Properties predicted by machine learning for real and hypothetical materials.

compound; symmetry; case; functional; remark; result
BeCl2; Ibam, no. 72; Mg-on-Be substitution (Mg_Be); ML-HSE06 hybrid DFT; further charges may be stable; (0/−1) charge transition level above the VBM 7.3 eV
InK4Mg4Zn7; P-6, no. 174; -; ML-r2SCAN meta-GGA; -; rigidity modulus 10 GPa
junction between La0.5Y0.5Ga0.25Sc0.75O3 and SrZr0.25Sn0.75O3 (substrate: SrTiO3(001)); -; -; an ML model of a dielectric-dependent hybrid + SOC; this method failed a lab check; VBO (La0.5Y0.5Ga0.25Sc0.75O3 relative to SrZr0.25Sn0.75O3) 0.7 eV
Al2Bi2Sn; I-42m, no. 121; -; ML-r²SCAN+rVV10; -; formation energy per atom 0.1 eV per atom
H2N4OSi4; Cmc2_1, no. 36; (100) facet, from the bulk band edges; ML-HSE06 hybrid DFT; -; ionization energy 8.7 eV
K4N8Pa3U; R-3m, no. 166; -; ML-r2SCAN meta-GGA; -; bulk elastic modulus 95 GPa
Na9ScMo6O24; R-3; -; ML-r2SCAN meta-GGA; -; electron effective mass m* 15 m0
BaNi2Sn2; C2/m; (20-1) surface; ML-r²SCAN+rVV10; -; work function Φ 2.8 eV